Estimated by a model fitted to DFT

ML-predicted HSE06 predicts that Ga on C's site next to P on C's site in C (Fd-3m) (remark: shallow levels aren't counted) has a transition level below conduction band (+2/+1) of 5.27 eV.